Task: estimate the ML-r2SCAN+rVV10 result for triclinic Ba(AsF6)2 (P-1).
Answer: density 4.38 g/cm³